Q: What does ML-DFT (r2SCAN) give for the Si(111)/PdBi2 interface, with Ge segregated at the interface?
A: The interface energy per unit area is 0.5 J/m².

Q: What does ML-DFT (r2SCAN) give for the β-Ga2O3(100)/AuAl2 interface?
A: The interface energy per unit area is -2.4 J/m².

Task: estimate the ML-DFT (r2SCAN) result for the BeTe(001)/ScZn interface.
Answer: interface energy per unit area -0.2 J/m²

Task: estimate the ML-DFT (r2SCAN) result for the β-Ga2O3(001)/VAu2 interface.
Answer: interface energy per unit area 0.8 J/m²

Q: What does ML-DFT (r2SCAN) give for the ZnO(10-10)/TiRu interface?
A: The interface energy per unit area is -0.4 J/m².

Q: What does ML-DFT (r2SCAN) give for NiGa on AlN(0001)?
A: The interface energy per unit area is 1.9 J/m².

Q: What does ML-DFT (r2SCAN) give for the Si(100)/LaZn5 interface, with Al segregated at the interface?
A: The interface energy per unit area is 0.7 J/m².

Task: estimate the ML-DFT (r2SCAN) result for the F-terminated diamond(100)/Pt interface.
Answer: interface energy per unit area -2.4 J/m²

Task: estimate the ML-DFT (r2SCAN) result for the Ga2AsSb(110)/TiRe interface.
Answer: interface energy per unit area 0.4 J/m²

Q: What does ML-DFT (r2SCAN) give for the β-Ga2O3(001)/ScNiGa2 interface?
A: The interface energy per unit area is -0.6 J/m².

Task: estimate the ML-DFT (r2SCAN) result for the InGaAs2(001)/Y3Si5 interface.
Answer: interface energy per unit area 0.0 J/m²

Q: What does ML-DFT (r2SCAN) give for the CdZnTe2(001)/Zr2Si interface?
A: The interface energy per unit area is 0.4 J/m².

Task: estimate the ML-DFT (r2SCAN) result for the AlGaSb2(001)/Pd5In3 interface.
Answer: interface energy per unit area 0.3 J/m²

Q: What does ML-DFT (r2SCAN) give for the diamond(110)/NbB interface?
A: The interface energy per unit area is 4.5 J/m².

Task: estimate the ML-DFT (r2SCAN) result for the InGaP2(110)/IrGe interface.
Answer: interface energy per unit area 0.7 J/m²

Task: estimate the ML-DFT (r2SCAN) result for the SiGe(100)/YNi3 interface.
Answer: interface energy per unit area -0.4 J/m²